Surrogate-model predictions

LiPb(11-20)/HfGeTe4(010) interface by surrogate r2SCAN+rVV10 (remark: this method failed a lab check: work of separation) → work of interfacial separation 0.5 J m-2
cubic GeTe(100)/BaMg2P2(10-11) interface by surrogate r2SCAN+rVV10 → work of interfacial separation 0.76 J m-2
TbZn(111)/Ge2ON2(100) interface by surrogate r2SCAN+rVV10 (remark: this method failed a lab check: work of separation) → work of interfacial separation 3.88 J m-2
Ir3Si(001)/Ni2Ge(001) interface by surrogate r2SCAN+rVV10 → work of interfacial separation 4.57 J m-2
RbGeI3(110)/Pb2ZrTiO6(100) [perovskite (110)] interface by surrogate r2SCAN+rVV10 → work of interfacial separation 0.91 J m-2
Be(0001)/Hf-ended orthorhombic perovskite-structured SrHfO3(101) interface by surrogate r2SCAN+rVV10 (remark: this method failed a lab check: a work of adhesion's change between two substrates) → work of separation (WoS) 1.29 J m-2
MnPt(110)/ScTe(10-13) interface by surrogate r2SCAN+rVV10 → work of interfacial separation 2.47 J m-2
hexagonal BN(0001)/FeSi(110) interface by surrogate r2SCAN+rVV10 → work of interfacial separation 0.37 J m-2
Hf2S(0001)/Nb3B2(110) interface by surrogate r2SCAN+rVV10 → work of interfacial separation 5.17 J m-2
Pm-3m HoTl(111) on I4/mcm Zr2Ni(110) by surrogate r2SCAN+rVV10 → work of interfacial separation 3.14 J m-2
NbPd3(112)/Mo2GaC(0001) interface by surrogate r2SCAN+rVV10 → work of interfacial separation 4.7 J m-2
Fe(110)/Cu3Al(001) interface by surrogate r2SCAN+rVV10 → work of interfacial separation 3.44 J m-2
NbO(100)/RuP2(101) interface by surrogate r2SCAN+rVV10 (remark: this method failed a lab check: work of separation) → work of interfacial separation 3.83 J m-2
Pt3Si(10-1)/CsO(010) interface by surrogate r2SCAN+rVV10 (remark: this method failed a lab check: work of separation) → work of interfacial separation 1.23 J m-2
LaMg2(100)/RuO2(110) interface by surrogate r2SCAN+rVV10 → work of interfacial separation 4.17 J m-2
Fm-3m CaF2(110) on I4/mmm Ca4As2O(001) by surrogate r2SCAN+rVV10 → work of interfacial separation 0.65 J m-2